Machine-learning estimates, not calculations

| Formula | Method | Remark | Work of separation [J m⁻²] |
|---|---|---|---|
| cubic Ta3Al2C (100)/A15 Cr3Si (100) interface | ML-r2SCAN+rVV10 | - | 4.75 |
| Cmcm Fe3Al2Si4(001) on Fd-3m C(110) | ML-r2SCAN+rVV10 | this method failed a lab check: work of separation | 4.44 |
| Pm-3m HoMg(100) on Fm-3m Au(111) | ML-r2SCAN+rVV10 | - | 3.26 |
| tetragonal Ba3SiO5 (110)/orthorhombic TlF (100) interface | ML-r2SCAN+rVV10 | - | 0.61 |
| hexagonal MoN (10-10)/rhombohedral LiPb (10-11) interface | ML-r2SCAN+rVV10 | - | 1.73 |
| trigonal Co2AlSi2 (11-20)/cubic PbTe (110) interface | ML-r2SCAN+rVV10 | this method failed a lab check: work of separation | 1.24 |
| TiN (001) coating on MoO3 (100) | ML-r2SCAN+rVV10 | this method failed a lab check: a work of adhesion's change between two substrates | 1.47 |
| cubic SiGe (110)/monoclinic Cu2SiSe3 (010) interface | ML-r2SCAN+rVV10 | - | 1.92 |
| R-3m LiPb(01-12) on R-3c AlF3(01-12) | ML-r2SCAN+rVV10 | this method failed a lab check: work of separation | 0.68 |
| CsCl-type TmTl (100)/tetragonal Dy2O2Te (101) interface | ML-r2SCAN+rVV10 | this method failed a lab check: work of separation | 2.16 |
| tetragonal V5Si3 (101)/tetragonal Li2CN2 (101) interface | ML-r2SCAN+rVV10 | this method failed a lab check: work of separation | 1.24 |
| tetragonal TaP (001)/L12 NbRh3 (100) interface | ML-r2SCAN+rVV10 | - | 5.12 |
| marcasite-type NiSb2 (010)/rock-salt KF (100) interface | ML-r2SCAN+rVV10 | this method failed a lab check: work of separation | 0.22 |
| cubic Fe (110)/tetragonal Ga2Te5 (100) interface | ML-r2SCAN+rVV10 | this method failed a lab check: work of separation | 1.75 |
| Fm-3m Ca(110) on R-3c Ni3C(01-12) | ML-r2SCAN+rVV10 | - | 2.87 |
| hexagonal LaGa2 (0001)/cubic YSb (100) interface | ML-r2SCAN+rVV10 | - | 1.41 |